Estimates, from a fitted model

ML-estimated compression modulus [GPa]
GaO2: 190
LaSn4Ge12: 69
Au₀.₂Pd₀.₈Te₂: 63
Na₂PdO₂ [Cmc2₁]: 71
Ni₂Mo₃C₀.₉N₀.₁ [P4₁32]: 320
Ca2In2O5: 130
Tb3CeSb4: 66
Ti₀.₂Pd₀.₈O₂: 210
RbNdMgF₆: 55
Na₂Hf: 17
Cs₂Ti₅O₁₃: 100
Er₂Ni₂Si [Cmmm]: 100
Al0.34Cr0.66O2H [Pmn21]: 170
Mn₃Si₄ [C2/m]: 160
F: 4.0
Co₀.₂₃Ir₀.₇₇: 310